Calculated results with some random noise added

- monoclinic HfO2 (space group P21/c), Ba on Hf's site next to Nb on Hf's site: approximate HSE06 hybrid DFT pairing energy for (Ba_Hf–Nb_Hf)′′′ from Ba_Hf′′ + Nb_Hf′ (energy cost of separating the pair) 0 eV